Machine-learning estimates, not calculations

formula	theory	remark	result
cubic CoSi₂(111)/trigonal PtSe₂(0001)	ML-estimated r2SCAN+rVV10	-	ideal work of separation (W_sep) 0.9 J m⁻²
face-centered cubic Al(110)/tetragonal MnF₂(110)	ML-estimated r2SCAN+rVV10	this method failed a lab check: work of separation	ideal work of separation (W_sep) 1.1 J m⁻²
orthorhombic RbO(001)/orthorhombic CaZrO₃(001)	ML-estimated r2SCAN+rVV10	-	ideal work of separation (W_sep) 0.3 J m⁻²
cubic Pd₃Sn(110)/γ-Ni(110)	ML-estimated r2SCAN+rVV10	-	ideal work of separation (W_sep) 3.4 J m⁻²
hexagonal CuScO₂(101̄0)/orthorhombic Sr₂SnS₄(010)	ML-estimated r2SCAN+rVV10	-	ideal work of separation (W_sep) 0.5 J m⁻²
Pt₃Sn(111) bonded to VSi-terminated V₃Si(001) (A15 type)	ML-estimated r2SCAN+rVV10	this method has passed no lab check, and failed one on pairs that react	separation work 4 J m⁻²
P4/mbm Nb3B2(100) on P-3m1 HfTe2(0001)	ML-estimated r2SCAN+rVV10	-	ideal work of separation (W_sep) 1.5 J m⁻²